Surrogate-model predictions

Within surrogate r2SCAN+rVV10, Pa-3 PdAs2(111) on R-3m Sb2Te2Se(0001) (remark: this method failed a lab check: work of separation) is found to have a work of separation of 0.77 J/m².
hexagonal LiPd(101̄1)/CsCl-type ThTe(110) was studied in surrogate r2SCAN+rVV10, where its work of separation equals 1.89 J/m².
Within surrogate r2SCAN+rVV10, Fm-3m LaH2(111) on Fm-3m ThO2(111) (remark: this method failed a lab check: work of separation) is found to have a work of separation of 1.6 J/m².
cubic LaZn(111)/hexagonal Ti₂AlC(0001) was studied in surrogate r2SCAN+rVV10, where its work of separation equals 2.94 J/m².